A fitted model's guesses for materials that may not exist

Formula	Symmetry	System	Method	Mean lattice thermal conductivity with one isotope of each element at 300 K by the Boltzmann equation in r2SCAN [W/(m K)]
Mg2Tl3HgAs9S18	P-1	temperature: 300	ML-r2SCAN meta-GGA	0.37